{"compound": "GeP", "space_group": "C2/m", "system": "interstitial Ge", "method": "ML-DD-RSH-CAM", "remark": "further charges may be stable", "transition level above valence band (+1/0) [eV]": 0.46}
{"compound": "Ca₃Rh₂Si₃O₁₂", "space_group": "Ia3̄d", "system": "Te at the Ca position", "method": "ML-r2SCAN with HSE06 band edges", "remark": "further charges may be stable", "transition level above valence band (+1/0) [eV]": 2.41}
{"compound": "CdZn₇Se₈", "space_group": "F4̄3m", "system": "In at the Cd position", "method": "ML-HSE06", "remark": "further charges may be stable", "transition level above valence band (+1/0) [eV]": 2.20}
{"compound": "K₃LaAs₂", "space_group": "Ibam", "system": "K interstitial", "method": "ML-HSE06", "remark": "further charges may be stable", "transition level above valence band (+1/0) [eV]": 1.45}
{"compound": "MgRh₂Se₄", "space_group": "Fd3̄m", "system": "Mg interstitial", "method": "ML-r2SCAN with HSE06 band edges", "remark": "further charges may be stable", "transition level above valence band (+1/0) [eV]": 1.29}
{"compound": "CsK₃Rb₄Se₄S₄", "space_group": "P3", "system": "vacancy on the S sublattice", "method": "ML-r2SCAN with HSE06 band edges", "remark": "further charges may be stable", "transition level above valence band (+1/0) [eV]": 0.42}
{"compound": "TlAgTe", "space_group": "Pnma", "system": "F at the Te position", "method": "ML-r2SCAN+rVV10 with HSE06 band edges", "remark": "further charges may be stable", "transition level above valence band (+1/0) [eV]": 0.85}
{"compound": "LiBi₃S₅", "space_group": "P1̄", "system": "S interstitial", "method": "ML-DD-RSH-CAM", "remark": "further charges may be stable", "transition level above valence band (+1/0) [eV]": 0.63}
{"compound": "AgGe₃N₂H₆S", "space_group": "P1̄", "system": "vacancy on the H sublattice", "method": "ML-DD-RSH-CAM", "remark": "further charges may be stable", "transition level above valence band (+1/0) [eV]": 1.40}
{"compound": "Ga₂InP₃", "space_group": "I4̄m2", "system": "P-on-Ga antisite defect", "method": "ML-HSE06", "remark": "further charges may be stable", "transition level above valence band (+1/0) [eV]": 1.12}
{"compound": "MgSiAs₂ (magnesium silicon arsenide)", "space_group": "I4̄2d", "system": "As-on-Mg antisite defect", "method": "ML-HSE06", "remark": "further charges may be stable", "transition level above valence band (+1/0) [eV]": 1.10}
{"compound": "Y₃InS₆", "space_group": "Pnnm", "system": "Zr at the Y position", "method": "ML-HSE06", "remark": "further charges may be stable", "transition level above valence band (+1/0) [eV]": 1.72}